Surrogate-model predictions

{"formula": "P63/mmc Be(0001) on P4mm BaTiO3(110)", "xc": "surrogate r²SCAN+rVV10", "remark": "this method failed a lab check: work of separation", "separation work [J/m2]": 1.7}
{"formula": "orthorhombic BaZnF4(010) on hexagonal CaIn2P2(10-10)", "xc": "surrogate r²SCAN+rVV10", "separation work [J/m2]": 0.4}
{"formula": "cubic TiIr3(110) on rhombohedral NaErS2(10-14)", "xc": "surrogate r²SCAN+rVV10", "remark": "this method failed a lab check: work of separation", "separation work [J/m2]": 1.8}
{"formula": "cubic Ir(111) on hexagonal Co(10-10)", "xc": "surrogate r²SCAN+rVV10", "separation work [J/m2]": 4.5}
{"formula": "R-3c Zr3O(10-11) on Pm-3m CoAl(110)", "xc": "surrogate r²SCAN+rVV10", "separation work [J/m2]": 3.3}
{"formula": "trigonal Ti2O(0001) on body-centered cubic Li(100)", "xc": "surrogate r²SCAN+rVV10", "separation work [J/m2]": 2.8}
{"formula": "ζ-Fe2N-type V2C(110) on orthorhombic Fe3Al2Si4(010)", "xc": "surrogate r²SCAN+rVV10", "separation work [J/m2]": 4.8}
{"formula": "C49 HfGe2(010) on orthorhombic Rh2S3(100)", "xc": "surrogate r²SCAN+rVV10", "remark": "this method failed a lab check: work of separation", "separation work [J/m2]": 2.4}
{"formula": "cubic ZrN(100) on rhombohedral SmSI(0001)", "xc": "surrogate r²SCAN+rVV10", "remark": "this method failed a lab check: work of separation", "separation work [J/m2]": 0.6}
{"formula": "Ir(111) on top of SiC(10−10) (4H structure)", "xc": "surrogate r²SCAN+rVV10", "remark": "this method failed its lab check", "ideal work of separation (W_sep) [J/m2]": 3.5}
{"formula": "cubic BAs(110) on rock-salt SrPo(100)", "xc": "surrogate r²SCAN+rVV10", "separation work [J/m2]": 0.5}
{"formula": "rhombohedral HgIn(10-14) on orthorhombic KCuO2(110)", "xc": "surrogate r²SCAN+rVV10", "remark": "this method failed a lab check: work of separation", "separation work [J/m2]": 0.8}
{"formula": "rhombohedral B13C2(01-12) on hexagonal Ru(10-10)", "xc": "surrogate r²SCAN+rVV10", "separation work [J/m2]": 4.5}
{"formula": "rock-salt NbN(100) on L12 TmIn3(110)", "xc": "surrogate r²SCAN+rVV10", "separation work [J/m2]": 1.6}
{"formula": "CuZn(110) on top of S-terminated Ti2SC(0001) (211 MAX structure)", "xc": "surrogate r²SCAN+rVV10", "remark": "this method has passed no lab check, and failed one on pairs that react", "ideal work of separation (W_sep) [J/m2]": 1.4}
{"formula": "TiO2(101) [P42/mnm] on hexagonal SrAgP(0001)", "xc": "surrogate r²SCAN+rVV10", "separation work [J/m2]": 1.1}
{"formula": "RuAl(110) on top of BaO-terminated BaTiO3(001) (cubic perovskite structure)", "xc": "surrogate r²SCAN+rVV10", "remark": "this method failed a lab check: a work of adhesion's change between two substrates", "ideal work of separation (W_sep) [J/m2]": 0.8}
{"formula": "orthorhombic CuSe2(101) on orthorhombic YCuS2(100)", "xc": "surrogate r²SCAN+rVV10", "remark": "this method failed a lab check: work of separation", "separation work [J/m2]": 0.4}
{"formula": "P4/mmm TiAl(001) on I4/mcm CuAl2(110)", "xc": "surrogate r²SCAN+rVV10", "separation work [J/m2]": 4.1}
{"formula": "hexagonal Sm(0001) on tetragonal Ni2B(101)", "xc": "surrogate r²SCAN+rVV10", "separation work [J/m2]": 3.8}
{"formula": "P63/mmc Tc(10-11) on P6/mmm MgB2(0001)", "xc": "surrogate r²SCAN+rVV10", "separation work [J/m2]": 6}
{"formula": "tetragonal Mo5Si3(110) on hexagonal Zr5Al3C(10-10)", "xc": "surrogate r²SCAN+rVV10", "separation work [J/m2]": 3.7}
{"formula": "Pb(001) on top of ZrN(001) (rock salt structure)", "xc": "surrogate r²SCAN+rVV10", "remark": "this method has passed no lab check, and failed one on pairs that react", "ideal work of separation (W_sep) [J/m2]": 1.2}
{"formula": "Pd(001) on Ga2O3(11−20) (corundum structure)", "xc": "surrogate r²SCAN+rVV10", "remark": "this method failed a lab check: a work of adhesion's change between two substrates", "ideal work of separation (W_sep) [J/m2]": 1.4}